Pm3̄m Rb₃AuO(110) on Fm3̄m PbSe(110) by ML-r²SCAN+rVV10 (remark: this method failed a lab check) -> work of separation 0.59 J/m²
Fd3̄m TiW(100) [bcc (100)] on Pm3̄m VRh₃(111) by ML-r²SCAN+rVV10 (remark: this method failed a lab check) -> work of separation 4.77 J/m²
I4/mcm KN₃(001) on Fm3̄m BaO(100), fit 2 by ML-r²SCAN+rVV10 (remark: this method failed a lab check) -> work of separation 0.29 J/m²
P4₂/mnm MnF₂(110) on Fm3̄m RbH(100) by ML-r²SCAN+rVV10 (remark: this method failed a lab check) -> work of separation 0.57 J/m²
P3₁21 AlAsO₄(011̄2) on Fm3̄m RbH(110), fit 3 by ML-r²SCAN+rVV10 (remark: this method failed a lab check) -> work of separation 1.36 J/m²
I4/mmm In(110) on Cm InGa₃N₄(010) [wurtzite (11-20)] by ML-r²SCAN+rVV10 (remark: this method failed a lab check) -> work of separation 1.29 J/m²
Im-3m Ta(110) on P4mm BaTiO3(210), fit 3 by ML-r²SCAN+rVV10 (remark: this method failed a lab check) -> work of separation 2.27 J/m²
P4₂/mnm TaO₂(101) on R3̄c InBO₃(101̄1) by ML-r²SCAN+rVV10 (remark: this method failed a lab check) -> work of separation 1.84 J/m²
Pm-3m YPt3(110) on Fd-3m PrMg2(110) by ML-r²SCAN+rVV10 (remark: this method failed a lab check) -> work of separation 4.22 J/m²
Fm3̄m GdSb(100) on Pnnm In₄Te₃(010) by ML-r²SCAN+rVV10 (remark: this method failed a lab check) -> work of separation 0.39 J/m²
Pnnm RuSb₂(010) on F4̄3m AlSb(110) by ML-r²SCAN+rVV10 (remark: this method failed a lab check) -> work of separation 1.27 J/m²
P-3m1 TiTe2(0001) on R-3m Ba3P2O8(0001) by ML-r²SCAN+rVV10 (remark: this method failed a lab check) -> work of separation 0.29 J/m²